Values estimated by a neural network (not calculations):

[ML-r²SCAN] ZrRh₂Pt₈ in No. 12: formation enthalpy = -0.39 eV per atom
[ML-r²SCAN] Cd₃Cr₂O₆ in No. 55, at 300 K: phonon thermal conductivity of the isotopically pure crystal = 5.0 W m-1 K-1
[ML-r2SCAN+rVV10 on a learned potential's paths] Li2Mo3S4 in P-1, Mo migration by the interstitial mechanism, charge: 2, path: the easiest: activation energy for migration = 0.84 eV
[ML-r²SCAN] Ge₃Te₂₄As₈Pb₉ in No. 2: static relative permittivity = 51.3